Estimates, from a fitted model

For each compound: ML-estimated Debye characteristic temperature [kelvins]; ML-estimated heat of formation [eV atom⁻¹]
Na$_{0.2462}$K$_{0.7388}$FeAs (P4/nmm, #129) is 253 -0.41
ZrAs$_{1.58}$Se$_{0.3705}$S$_{0.0195}$ is 357 -1.09
Lu$_3$PbO is 227 -1.56
LaRh$_2$B$_2$Te is 319 -0.76
HRbS is 175 -0.90
SrCu$_2$As$_{1.88}$Sb$_{0.12}$ is 249 -0.59
Cr1.24Al0.8Se3 is 276 -0.86
TiS$_2$Al is 483 -1.28
Ga$_4$O is 279 -0.59
Gd4.3CoMg0.7 (F-43m) is 185 -0.16
SrBiSe is 167 -1.34
CaSnP is 276 -0.85
Pb$_{1.9}$Bi$_{0.1}$Pd is 156 -0.26
HoN$_2$Ni is 410 -0.97
CaCoGe$_3$ is 314 -0.42
TaTiNbCr is 309 -0.05
CaHfO4 is 463 -3.16
Bi2Cu2LaO4Te2 is 216 -1.43
Zr3Si2Ni4 is 434 -0.80
Co$_3$GeN (Pm-3m, #221) is 369 -0.15
Mg$_2$Sc$_6$Cr$_{15}$O$_{26}$ is 560 -2.64
Nb$_{0.31}$Mo$_{0.69}$ is 384 -0.06
TiSb$_2$PRh$_2$ is 331 -0.70
Gd$_2$Mo$_3$H$_2$Se$_2$O$_{17}$ is 301 -2.04
Nb$_{0.16}$Zr$_{0.84}$ is 236 -0.03
PdBr$_2$O$_4$ (Ccce, #68) is 194 -0.17
Gd$_3$Al$_5$ is 340 -0.54
ZrRhP (P-62m, #189) is 418 -1.35
Fe$_2$TlS$_2$ is 206 -0.45
CdFeO$_2$F (C2/m, #12) is 364 -1.81
ScFe$_3$Hg$_9$ is 167 0.00
Pb$_{1.82}$Bi$_{0.18}$Pd is 158 -0.26